Estimated by a model fitted to DFT

[ML-DFT (r2SCAN)] O3Y2 (Ia-3), interstitial tungsten diffusion, bixbyite, +3 charge state: migration barrier = 2.16 eV
[estimated hybrid DFT (HSE06)] zinc-blende CdTe (F-43m), gallium-on-tellurium substitution adjacent to interstitial nitrogen: pairing energy (E_F = E_v + E_g/2, isolated defects minus complex) = 0.76 eV